Machine-learning estimates for known or invented materials:

## amorphous Al38Mg36B26 (at.%, 2.783 g/cc)
ML-r2SCAN+rVV10 results
remark: a learned potential made the glass
average bond length d_avg: 2.344 Å

## Ge3O3N2 [Cmcm]
ML-r2SCAN+rVV10 with independent particles and HSE06's gap results
constringence: 35.4

## Gd2OTe2 [Pnma]
ML-r²SCAN results
ΔE to next VB (same spin): 0.058 eV

## Sb6H16ClN [P31c]
ML-r2SCAN+rVV10 results
energy separation to the next conduction band: 0.13 eV

## K2CuSbSe4 [I-42m]
ML-HSE results
estimated energy gap including spin-orbit interaction: 1.59 eV

## In3Nb3Sb2 [R32]
ML-r²SCAN results
position of the lowest plasmon resonance: 16.2 eV

## Re6C2N [Cmcm]
ML-r2SCAN+rVV10 results
spin polarization at EF: 3 %

## Zr3Nb2O11 [P4/nmm]
ML-r2SCAN+SOC results
conduction-band spin-splitting coefficient α: 0.0000 eV Å

## KH2F3 [C2/c]
ML-r²SCAN results
crystallographic density Dx: 2.20 g/cm³

## HfIn14Co6SiPt2 [Cmcm]
ML-r²SCAN results
lattice vibrational free energy at 600 K: -190 meV atom⁻¹

## CrMn2Pt [I4/mmm]
ML-r²SCAN results
transverse contraction ratio: 0.253

## Y10Al3P3 [P-62m]
ML-r²SCAN results
vF,rms: 1.98 ×10⁵ m/s